Estimates from a network trained on simulations for real and hypothetical materials.

Crystal & Symmetry & Case & Method & Remark & Result \\
\hline
amorphous HfTaSiON (14.7 at.% Hf, 12 at.% Ta, 5.9 at.% Si, 60 at.% O and 7.4 at.% N) & - & - & ML-r2SCAN meta-GGA & a learned potential made the glass & static k value 16 \\
Ni3MnF8 & Cm & - & ML-r²SCAN+U & - & effective mass of electrons 5 mₑ \\
AgCuSb2S4 & P21/m, no. 11 & - & ML-r²SCAN+rVV10 & - & average lattice thermal conductivity κL at 300 K without isotope scattering (Boltzmann transport equation, r2SCAN) 1.0 W/m-K \\
YRu & Pm-3m, no. 221 & V_Y^{×}, yttrium-rich environment & ML-r2SCAN meta-GGA & - & ΔEf 4.0 eV \\